Machine-learning estimates, not calculations

ML-estimated r²SCAN+rVV10 predicts that the Nb₆C₅(021) [C2/m]/HfIr₃(100) [Pm3̄m] interface has a W_sep of 4.4 J/m2. ML-estimated r²SCAN+rVV10 gives the ZnSnAs₂(110) [I4̄2d]/IrP₃(110) [Im3̄] interface a W_sep of 1.7 J/m2. ML-estimated r²SCAN+rVV10 gives the Li(111) [Im3̄m]/BaF₂(110) [Fm3̄m] interface (remark: this method failed a lab check: work of separation) a W_sep of 0.8 J/m2. ML-estimated r²SCAN+rVV10 gives P-6m2 MoC(10-11) on I41/a BaMoO4(101) (remark: this method failed a lab check: work of separation) a W_sep of 1.1 J/m2. ML-estimated r²SCAN+rVV10 predicts that the Sr(101̄0) [P6₃/mmc]/CaZn₂As₂(0001) [P3̄m1] interface (remark: this method failed a lab check: work of separation) has a W_sep of 1.4 J/m2. ML-estimated r²SCAN+rVV10 gives Pna21 BiInO3(110) on Fd-3m CoCr2O4(100) a W_sep of 1.4 J/m2. ML-estimated r²SCAN+rVV10 predicts that the PbTe(100) [Fm3̄m]/Ag₂O(100) [Pn3̄m] interface has a W_sep of 1.5 J/m2. ML-estimated r²SCAN+rVV10 gives the Ta(110)/W₂C(101) (ζ-Fe2N structure) interface (remark: this method has passed no lab check, and failed one on pairs that react) a W_sep of 5.1 J/m2.